ML-DFT-r2SCAN gives hexagonal MgHfB4 (P6/mmm) an enthalpy of formation of -0.59 eV/atom.
an ML model of a learned potential predicts that amorphous Ge14Te10S76 (at.%) has a mass density of 2.67 g/cm3.
ML-r2SCAN+rVV10 gives orthorhombic TiV5HgTe (Fmmm) an enthalpy of formation of -0.13 eV/atom.
ML-r2SCAN, quasi-harmonic to first order predicts that tetragonal TiRhGa (P-4c2) has a r²SCAN orientation-averaged coefficient of linear thermal expansion at 300 K of 8.9 10⁻⁶/K.
ML-r2SCAN+rVV10 with HSE06 band edges predicts that a rhombohedral Fe2O3(0001)/tetragonal BaTiO3(100) stack has a barrier height for holes going from Fe2O3 to BaTiO3 of 0.41 eV.
ML-DFT-r2SCAN gives rhombohedral ordered Hf1.5Zr1.5Th2Sb2.5P0.5 (R3m) a shear modulus G of 50 GPa.
ML-r2SCAN with HSE06 band edges gives Nb substituting for Hf (NbHf) in tetragonal BaHfN2 (P4/nmm) (remark: further charges may be stable) a (+/0) charge transition level above the VBM of 2.16 eV.
ML-r2SCAN+rVV10 gives orthorhombic Hg2CuTeO2 (Cmc21) a shear modulus G of 12.2 GPa.
ML-DFT-r2SCAN predicts that a monoclinic CaAl2O4(001) slab (P21/m) has an E_surf of 1.25 J/m2.
ML-r2SCAN+rVV10 gives amorphous Ag3Se77S20 (at.%) (remark: a learned potential made the glass) a Young's modulus of 12.6 GPa.
ML-DFT-r2SCAN predicts that amorphous HfO2–In2O3–ZnO (61.9 mol% HfO2, 29 mol% In2O3, 9 mol% ZnO) (remark: a learned potential made the glass) has a static relative permittivity of 17.8.
ML-DFT-r2SCAN predicts that monoclinic TlAl(PO4)2 (C2/m) has a bulk elastic modulus of 89 GPa.
ML-r2SCAN+rVV10 gives Sr4N2HI (R-3m) an estimated Eg of 2.28 eV.
ML-DFT-r2SCAN predicts that a tetragonal Cs2KNp2O7(101) slab (I4/mmm) has an E_surf of 0.49 J/m2.
ML-DFT-r2SCAN gives Lu4GaNi4Sn3Pd16 (Pm) an enthalpy of formation of -0.62 eV/atom.
ML-DFT-HSE06 gives monoclinic Ba4Sr3Ta2SN7 (C2/c) an estimated Eg of 0.43 eV.
ML-DD-RSH-CAM with spin-orbit coupling gives triclinic Sr3Ca2MgH12 (P-1) an estimated Eg of 4.52 eV.
ML-r2SCAN+rVV10 predicts that amorphous Si0.43Sr0.38Ba0.19O1.02N0.27 (remark: a learned potential made the glass) has a Young's modulus of 66 GPa.
ML-r2SCAN+rVV10 predicts that a hexagonal PtSb(10-10)/cubic YN(100) stack (remark: this method failed a lab check) has an interface separation energy of 0.96 J/m2.
ML-DFT-r2SCAN predicts that amorphous Si0.83Li0.17O1.59N0.1 (remark: a learned potential made the glass) has a static relative permittivity of 4.83.
ML-DFT-r2SCAN predicts that cubic K2Ba2(O2)3 (I213) has a conduction-band effective mass of 2.41 m_e.
ML-DFT-r2SCAN predicts that tetragonal Sc2HfZn (P4/mmm) has a shear modulus G of 46.2 GPa.
an ML model of a dielectric-dependent hybrid+SOC gives SrTiO3/Sr0.5Ca0.5SnO3 on LaScO3(001) (remark: this method failed a lab check) a barrier height for holes going from SrTiO3 to Sr0.5Ca0.5SnO3 of 1.08 eV.
ML-r2SCAN with hybrid band edges gives a film of amorphous Sc2Zr2O7 on GaN (remark: a learned potential made the glass; this method failed a lab check) a barrier height for electrons going from GaN to Sc2Zr2O7 of 1.51 eV.